Machine-learning estimates, not calculations

We ran ML-r2SCAN+rVV10 on Pnma Pt2Ge3(100) on I-4 Ni3P(110) and found that its work of separation is 2.51 J/m². We ran ML-r2SCAN+rVV10 on cubic Co2MnSn(100)/orthorhombic CaCl2(100) (remark: this method failed a lab check: work of separation) and found that its work of separation is 0.77 J/m². When orthorhombic Sr3As4(010)/orthorhombic LiC(101) is calculated with ML-r2SCAN+rVV10, the work of separation is 0.5 J/m². When cubic Cu(110)/cubic PbF2(111) is calculated with ML-r2SCAN+rVV10 (remark: this method failed a lab check: work of separation), the work of separation is 0.86 J/m². We ran ML-r2SCAN+rVV10 on Cd(0001) on HfSiO4(101) (zircon structure) (remark: this method failed a lab check: a work of adhesion's change between two substrates) and found that its work of separation is 0.82 J/m². When rhombohedral NiS(02-21)/tetragonal TaRu(101) is calculated with ML-r2SCAN+rVV10, the work of separation is 3.28 J/m². When cubic NiSi2(111)/rhombohedral YOF(0001) is calculated with ML-r2SCAN+rVV10 (remark: this method failed a lab check: work of separation), the work of separation is 0.39 J/m². When tetragonal Hf2Ge(112)/rhombohedral InSe(0001) is calculated with ML-r2SCAN+rVV10 (remark: this method failed a lab check: work of separation), the work of separation is 1.66 J/m².